ML-r2SCAN meta-GGA gives orthorhombic In2 Zn3 Zr1 [No. 65] a reflectance at a wavelength of 650 nm of 57.8 %.
ML-r2SCAN meta-GGA predicts that hexagonal La1 Pt3 Zn2 [No. 194] has a reflectance at a wavelength of 650 nm of 58.5 %.
ML-r2SCAN meta-GGA gives BaMgPt2In [I-4m2] a reflectance at a wavelength of 650 nm of 56.2 %.
ML-r2SCAN meta-GGA predicts that cubic Tc24 Ti5 [No. 217] has a reflectance at a wavelength of 650 nm of 65.5 %.
ML-r2SCAN meta-GGA gives trigonal C1 Nb1 Si1 V1 [No. 164] a reflectance at a wavelength of 650 nm of 52.5 %.
ML-r2SCAN meta-GGA gives monoclinic La5 Sn1 Y2 [No. 11] a reflectance at a wavelength of 650 nm of 63.9 %.
ML-r2SCAN meta-GGA gives hexagonal Se3 Sn1 Zr5 [No. 193] a reflectance at a wavelength of 650 nm of 57.3 %.
ML-r2SCAN meta-GGA predicts that rhombohedral Ga1 Pd4 Y1 Zn2 [No. 166] has a reflectance at a wavelength of 650 nm of 64.9 %.
ML-r2SCAN+rVV10 predicts that tetragonal Se12 Sn4 Tm1 Y3 [No. 123] has a reflectance at a wavelength of 650 nm of 28.5 %.
ML-r2SCAN meta-GGA gives orthorhombic Mg1 Pt2 Sc3 [No. 26] a reflectance at a wavelength of 650 nm of 53.8 %.
ML-r2SCAN meta-GGA gives rhombohedral Au1 Nb3 Ru4 [No. 166] a reflectance at a wavelength of 650 nm of 60.7 %.
ML-r2SCAN meta-GGA predicts that orthorhombic Au4 Cu2 Ge1 [No. 65] has a reflectance at a wavelength of 650 nm of 70.4 %.
ML-r2SCAN meta-GGA gives orthorhombic Au4 Ga4 Rh1 Sc3 Sr1 [No. 31] a reflectance at a wavelength of 650 nm of 53.7 %.
ML-r2SCAN+rVV10 gives tetragonal La1 Se5 Sr1 Ta2 [No. 123] a reflectance at a wavelength of 650 nm of 31.2 %.
ML-r2SCAN meta-GGA predicts that trigonal Ir2 Mo9 Ta8 V4 W4 [No. 164] has a reflectance at a wavelength of 650 nm of 61.0 %.
ML-r2SCAN meta-GGA predicts that SrAu3Rh2 [P6/mmm] has a reflectance at a wavelength of 650 nm of 58.5 %.